Estimates for ideal, clean interfaces

Compound	Theory	Remark	Result
CdI2-type PdTe2(0001) deposited on monoclinic As2Te3(001)	ML-r2SCAN+rVV10	this method failed a lab check: work of separation	work of interfacial separation 0.4 J/m²
NaCl-type LaBi(100) deposited on rhombohedral Pt3Te4(0001)	ML-r2SCAN+rVV10	-	work of interfacial separation 0.8 J/m²
Pb(111)/SrHfO3(001)	ML-r2SCAN+rVV10	this method failed a lab check: a work of adhesion's change between two substrates	work of separation (WoS) 0.6 J/m²
hexagonal LaZn5(0001) deposited on cubic SiC2N4(111)	ML-r2SCAN+rVV10	this method failed a lab check: work of separation	work of interfacial separation 1.3 J/m²